Surrogate-model predictions for real and hypothetical materials:

With ML-r²SCAN, we obtain for MgVSn4 in I4/mcm, no. 140 a C12 of 38 GPa. With ML-r²SCAN+rVV10, we obtain for Sn2Sc2Te5 in P-3m1, no. 164 a C12 of 20 GPa. Calculations on YMg2Pd4Zn in R-3m, no. 166 with ML-r²SCAN yield a C12 of 96 GPa. Calculations on ScMgAu4Zn2 in R-3m with ML-r²SCAN yield a C12 of 99 GPa. With ML-r²SCAN, we obtain for Cs2BeO2 in I4/mmm, no. 139 a C12 of 19 GPa. With ML-r²SCAN, we obtain for MnPdAu in Cm a C12 of 127 GPa. Calculations on Co7ZnN2 in P4/mmm with ML-r²SCAN yield a C12 of 147 GPa. Calculations on MgRu2Ga in I4/mmm, no. 139 with ML-r²SCAN yield a C12 of 114 GPa. Calculations on Sr3PdPt6P2 in R-3m with ML-r²SCAN yield a C12 of 90 GPa. Calculations on Sr2TiNbO8 in Cm, no. 8 with ML-r²SCAN+U yield a C12 of 63 GPa. Calculations on Ba2SmMn3O9 in C2/c with ML-r²SCAN+U yield a C12 of 88 GPa. With ML-r²SCAN, we obtain for Ta4MnFe in P4/nmm, no. 129 a C12 of 155 GPa.